Estimates from a network trained on simulations for possibly hypothetical materials (not first-principles results)

We ran ML-r2SCAN+rVV10 with HSE06 band edges on P-3m1 MgAl2C2(0001) on Pnma GeSe(100) and found that its valence offset (film less substrate) is 0.3 eV.

When SrLa3Mn3AlSi4Ga12 (P1) is calculated with ML-r2SCAN meta-GGA, the bulk modulus is 71 GPa.

We ran ML-r2SCAN+U on La5Tc2O12 (Pmn21) (at 300 kelvin) and found that its isotopically pure lattice thermal conductivity is 3.1 W/(m K).

We ran ML-r2SCAN meta-GGA on Sc23MoTeSe23S24 (P1) and found that its hole mass is 6 m_e.

When HfNi2Sn4 (I4/mmm) is calculated with ML-r2SCAN meta-GGA, the plasma frequency is 4.2 eV.

We ran ML-r2SCAN+rVV10 on amorphous Si54Al27Ca19 oxynitride with 36% N (remark: a learned potential made the glass) and found that its density is 2.9 g/cm³.

When KInBi4 (Pnma) is calculated with ML-r2SCAN meta-GGA, the shear modulus is 9 GPa.

We ran ML-r2SCAN+rVV10 with HSE06 band edges on a Mo3B2 (100) contact to SrWO4 (112) (remark: this method failed a lab check) and found that its electron barrier is 1.2 eV.

When monolayer WSi2N4 supported on VSe2 is calculated with ML-r2SCAN+rVV10 with HSE06 band edges (remark: this method failed a lab check), the electron barrier is 2.2 eV.

We ran ML-HSE06 hybrid DFT on GaCrF6 (Pm) and found that its predicted band gap is 5.4 eV.

We ran ML-r2SCAN meta-GGA on Y4AgGa3 (P4/mmm) and found that its shear modulus is 35 GPa.

When a dilute Zr solute in fcc palladium is calculated with ML-r2SCAN meta-GGA, the heat of solution from its element is -3.7 eV.

When Mg2RhIn3 (R-3m) is calculated with ML-r2SCAN meta-GGA, the shear modulus is 29 GPa.

We ran ML-r2SCAN meta-GGA on LaAc4Pt4 (C2/m) and found that its shear modulus is 20 GPa.

When La2GeTe (R3m) is calculated with ML-r2SCAN+rVV10, the predicted band gap is 0.0 eV.

We ran ML-r2SCAN+rVV10 on LiMnP2S6 (C2) and found that its predicted band gap is 0.2 eV.